Machine-learning estimates, not calculations

InGaAs2 (P-4m2), migration of interstitial Cd, ordered zinc-blende, charge +2
functional: surrogate r2SCAN
hopping barrier for long-range diffusion: 0.5 eV